These calculated values have been blurred a little, so none is exact.

The binding energy (positive if they attract) (Fermi level at the valence band's top) that approximate DFT-HSE06 assigns to oxygen at an interstitial site paired with a substitutional antimony dopant in diamond-cubic germanium is about 0.08 eV.
In approximate LDA (VASP), the segregation energy per defect associated with a Σ19(331) grain boundary in Co with C for its roomy atom is -0.62 eV.
Density functional theory with approximate r²SCAN with HSE06 band edges puts the hole barrier for the V₅Si₃/Si(110) interface (remark: this method failed its lab check) at 0.57 eV.
Approximate DFT-r2SCAN | migration of the zinc interstitial in bixbyite scandium(III) oxide (No. 206, net charge 0) | migration barrier (in all three dimensions) | about 0.60 eV
Modelling Tc in Ru at 600 K with approximate DFT-r2SCAN, one finds that the free energy of segregation to grain boundaries is about 0.03 eV.
Modelling substitutional S on Si site 15, coordinated by 6 Ti and 2 Si, on the film side of the interface between Si and amorphous Ti₀.₅₀Si₀.₅₀ (wide sample 8) with approximate r²SCAN (VASP, relaxed), one finds that the shift of the electron barrier is -0.08 eV.
Question: For the Ti₂AlN/Ge(110) interface (remark: this method failed its lab check), what is the electron barrier in approximate r²SCAN with HSE06 band edges? Answer: 0.4 eV.
In approximate r²SCAN+rVV10 with HSE06 band edges, the hole barrier from the lower sheet into the upper associated with the 2D heterostructure LaOBr/SnS (remark: this method failed a lab check: barrier for holes) is about 2.55 eV.
With approximate dielectric-dependent hybrid+SOC, the electron barrier from the first layer into the second for β-Al₀.₂₅In₀.₂₅Ga₁.₅O₃/β-Al₀.₅Ga₁.₅O₃ grown on β-Al₀.₅Ga₁.₅O₃(−201) is about 0.23 eV.
For a system consisting of F on N's site next to Ge on Ga's site in wurtzite GaN (P63mc), the approximate DFT-r2SCAN lowest energy found relative to the nearest pair (charge +3, 4.54 Å apart) is about -0.9 eV.
Method: approximate DFT-r2SCAN; property: segregation energy per defect; structure: the Ru (10-15) grain boundary (structure 2) with O at interstitial site 3; value: -2.15 eV.
System: Mn migration by the interstitial mechanism in ZnTe (F-43m, zinc-blende, charge +1, unpaired electrons: 4); functional: approximate DFT-HSE06; migration barrier (in all three dimensions): 0.3 eV.
The approximate DFT-HSE06 prediction for the transition level above valence band (+1/0) of Nb on Zr's site next to Sc on Zr's site in monoclinic ZrO2 (P21/c) is about 0.27 eV.
The metastable transition level below conduction band (+1/0) that approximate DFT-HSE06 assigns to N on P's site next to a vacancy of P in zinc-blende GaP (F-43m) (remark: N_P–v_P can rearrange into a lower defect) is about 0.8 eV.
The value we adopt for the approximate DFT-r2SCAN energy relative to the main interface site (in place of Si, in the interior of Si) of substitutional Al on Ge or Si sites at the Si₀.₅Ge₀.₅/Si(110) interface (1.19×10¹⁴ per cm²) (remark: the alloy is an ordered stand-in) is about 0.26 eV.
Method: approximate DFT-HSE06; property: transition level above valence band (+1/0); structure: zirconium-site hafnium paired with zirconium-site gallium in m-zirconium oxide (remark: the host may rearrange around Ga_Zr–Hf_Zr(+1)); value: 0.3 eV.
In the approximate r²SCAN+rVV10 description of a Cd(0001)/Mg-terminated KMgF₃(001) stack (remark: this method failed a lab check: a work of adhesion's change between two substrates), the work of separation is about 0.14 J/m².
